Q: What does ML-r2SCAN+rVV10 give for bilayer SnH2 (remark: this method failed a lab check)?
A: The W_sep is 0.257 J/m^2.

Q: What does ML-r2SCAN give for the silver chromium silicide Ag2CrSi (space group No. 216)?
A: The enthalpy of formation is 0.20 eV/atom.

Q: What does ML-r2SCAN+rVV10 with HSE06 band edges give for P4/mmm CuAu(001) on I41/a BaWO4(001), fit 3 (remark: this method failed a lab check)?
A: The ΦBn is 1.38 eV.

Task: estimate the ML model of a dielectric-dependent hybrid + spin-orbit coupling result for a LaGaO3/CaHfO3 heterostructure, (001) orientation, at the in-plane lattice constant of KTa0.75Sb0.25O3 (remark: this method failed a lab check).
Answer: conduction band lineup (CaHfO3 measured from LaGaO3) 0.79 eV

Task: estimate the ML-r2SCAN result for the (21-31) surface of actinium terbium osmium oxide Ac6Tb6OsO21 (space group No. 148) (remark: 4f levels left out).
Answer: ionization potential 4.21 eV

Task: estimate the ML-r2SCAN result for Hf5Ge3 on GaN(0001).
Answer: interface energy E_int 0.60 J/m^2

Task: estimate the ML-r2SCAN+rVV10 result for a-W0.63Al0.37O2.445 (remark: a learned potential made the glass).
Answer: elastic modulus 46.6 GPa

Task: estimate the ML-r2SCAN result for Sb4ZnS9 (space group P2/c).
Answer: Tr(κL)/3 of the isotopically pure material at 300 K (BTE, r2SCAN functional) 1.19 W m⁻¹ K⁻¹

Q: What does ML-r2SCAN give for Ag3Ba on amorphous HfO2 (remark: a learned potential made the glass)?
A: The unrelaxed Wad is 1.72 J/m^2.

Task: estimate the ML-r2SCAN+rVV10 on a learned potential's paths result for As vacancy hopping in AsIn3S4Zn (space group No. 1) (ion charge: 1, path: the easiest).
Answer: migration energy barrier 1.62 eV

Task: estimate the ML-r2SCAN result for a (111)-oriented GeH6Mg2 surface (space group No. 225).
Answer: surface formation energy 0.19 J/m^2

Q: What does ML-PBEsol give for the barium silver phosphide BaAg2P2 (space group No. 139)?
A: The K0 is 76 GPa.